These calculated values have been blurred a little, so none is exact

The 1NN complex of In on the Hf sublattice with an interstitial F atom in monoclinic HfO2 was studied in approximate HSE06 (remark: In_Hf–F_i can rearrange into a lower defect; F_i can rearrange into a lower defect), where its binding energy (positive if they attract) (In_Hf(-1) + F_i(-1) → In_Hf–F_i(-2)) equals 0.08 eV.